Estimates, from a fitted model

For each compound: ML-estimated lattice constant a [Å]; ML-estimated room-temperature thermal conductivity [W m⁻¹ K⁻¹]; ML-estimated Debye temperature θ_D [K]
I4/mmm Ba2H4Mn = 5.517, 2.0, 240
I4/mmm K0.6Li2Eu1.4Nb3O10 = 3.899, 1.9, 470
P63/mmc InSr3Sb2O9 = 5.924, 2.3, 430
Fd-3m Rb0.93Co0.7V1.3F6 = 9.49, 1.7, 340
I41/acd CsEuAsS4 = 10.18, 1.0, 170
Pm-3n Zr1.77Ge2.23 = 7.06, 10, 400
caesium aluminium sulfate (P321) = 5.775, 2.1, 360
I4mm CuGa3Ca = 4.252, 40, 320
P4/nmm GdNiOTe = 3.852, 3.8, 220
P4/mmm FMn3 = 3.875, 7.8, 400
I4/mmm NdBa8H4 = 7.74, 3.8, 140
P6/mmm AsBa4Er = 8.04, 0.55, 120
barium hexafluoropalladate (R-3) = 7.55, 1.4, 260
I4/mmm Cs2CuCl0.98Br3.02 = 5.954, 0.66, 120
P63/mmc SmAlFe = 5.935, 5.2, 280
Fd-3m AlMn3Sm2S8 = 10.64, 1.2, 320